PbSnCl4 (lead tin chloride) (P21/c)
functional: ML-r2SCAN+rVV10
electron band mass: 0.75 mₑ